Estimated by a model fitted to DFT

monoclinic HfO2 in P21/c, complex of the vanadium interstitial and C replacing O by estimated HSE -> binding energy (positive if they attract) (C_O(-2) + vanadium_i(-1) → C_O–vanadium_i(-3)) 0.27 eV
β-Si3N4 in P63/m, complex of the O interstitial and Al replacing Si by ML-estimated HSE -> binding energy (positive if they attract) (Fermi level at the valence band's top) 0.81 eV